Output of a DFT surrogate for known or invented materials (not simulated directly).

Crystal, Space group, Case, Functional, Remark, Result
LiNp4Co3O16, Pna21, (100) surface, ML-r²SCAN, -, E_vac − E_VBM 6.09 eV
lanthanum palladium phosphide (LaPd3P2), No. 12, -, ML-r²SCAN, -, bulk modulus B0 135 GPa
intermetallic Na10In5Bi3, No. 83, -, ML-r²SCAN, -, E_form -0.34 eV atom⁻¹
La(111)/baddeleyite-type ZrO2(111) stack, -, -, ML-r2SCAN+rVV10 with HSE06 band edges, -, Schottky barrier to the conduction band 0.73 eV
Mn2GeAl, Pmmm, -, ML-r²SCAN, -, shear modulus 65 GPa
Lu-doped HfO2 glass (8 cation % Lu), -, -, ML-r2SCAN+rVV10, a learned potential made the glass, formation energy -3.74 eV atom⁻¹
calcium silver gallium telluride (Ca2AgGaTe4), No. 121, -, ML-r2SCAN+rVV10, -, hole effective mass mh* 1.00 m0
Tl3Ni on amorphous Al2O3, -, -, ML-r²SCAN, a learned potential made the glass; this method failed a lab check, effective metal work function 3.79 eV
amorphous Sb61La32Al7 oxynitride with 37% N, -, -, ML-r²SCAN, a learned potential made the glass, formation energy -1.77 eV atom⁻¹
nickel copper telluride (Ni3CuTe2), No. 194, -, ML-r²SCAN, -, electrical resistivity at 300 K 25.9 μΩ·cm
RuSc7Mg4SrN5, No. 65, -, ML-r²SCAN, -, intraband plasma frequency 2.67 eV
Au(110) contact to 1L-arsenene, -, -, ML-r2SCAN+rVV10 with HSE06 band edges, this method failed a lab check, Schottky barrier to the conduction band 0.65 eV
In0.9375Al0.0625As/Hg0.6875Cd0.3125Se heterostructure (substrate: GaSb(001)), -, -, ML-HSE06+SOC, this method failed a lab check, conduction band offset Ec(Hg0.6875Cd0.3125Se) − Ec(In0.9375Al0.0625As) -0.43 eV
AuS2F9, Cm, -, ML-r2SCAN+rVV10, -, predicted E_gap 2.96 eV
intermetallic Rh2W, No. 63, -, ML-r²SCAN, -, intraband plasma frequency 4.67 eV
Al-P-O glass (cation ratio Al:P = 73:27), -, -, ML-r²SCAN, a learned potential made the glass, low-frequency dielectric constant 6.50
C3H5NS2, No. 2, -, ML-r²SCAN, -, low-frequency dielectric constant 4.67
niobium sulfide (Nb2S9), No. 2, "(011) slab, from the bulk band edges", ML-HSE06, -, E_vac − E_VBM 5.48 eV
"P-3m1 CaZn2As2(10-11) on Fd-3m Si(100), fit 3", -, -, ML-r2SCAN+rVV10 with HSE06 band edges, -, valence band offset Ev(CaZn2As2) − Ev(Si) 0.25 eV
ZrBi/BeTe(001) contact, -, -, ML-r²SCAN, -, interface energy 0.35 J/m²
Ca2TlZn3In5Pd3, P1, -, ML-r²SCAN, -, shear modulus 22.4 GPa
(100) VSrP2O7 surface, No. 14, from the bulk band edges, ML-r2SCAN+U, -, E_vac − E_VBM 3.28 eV
amorphous Ga26Se54Te20, -, -, ML-r2SCAN with HSE06's shift, a learned potential made the glass; this method failed a lab check, predicted Tauc-plot optical bandgap 1.01 eV
Mg2ZnSi2, P-1, -, ML-PBEsol, -, shear modulus 25.6 GPa
Ta2Se contact to 1L-GaSe, -, -, ML-r2SCAN+rVV10, -, rigid work of separation 0.28 J/m²
amorphous Al46Si44Ta10 oxide, -, -, ML-HSE06, a learned potential made the glass, predicted bandgap with tail states 5.26 eV
Ta7Cl14F2, No. 193, -, ML-r2SCAN+U, -, E_form -1.64 eV atom⁻¹
(11-22) Al3SbTe2 surface, No. 156, -, ML-r2SCAN+rVV10, -, surface energy per unit area 0.61 J/m²
GaZnAmO4, C2221, (010) surface, an ML model of the study of adsorption in HSE06 (starting from r2SCAN's structures), -, energy of adsorption of OH from the Heyd–Scuseria–Ernzerhof (HSE06) functional 0.75 eV
Si28.2B6.4Pb4Zr1.2O36.2N24.1 glass, -, -, ML-r2SCAN+rVV10, a learned potential made the glass, density 3.23 g/cm³
hafnium magnesium lead oxide (HfMg3Pb2O4), No. 131, "neutral point defect V_O, μ_O at the O-rich limit", ML-r²SCAN, -, E_form 5.95 eV
calcium copper bismuth selenide (CaCu2BiSe4), No. 115, -, ML-HSE06 with spin-orbit coupling, -, predicted E_gap 0.00 eV